Sr3CaV12O32 [C2/m] | ML-r2SCAN+U (remark: without LO-TO splitting) | highest Γ-point phonon frequency 1032 1/cm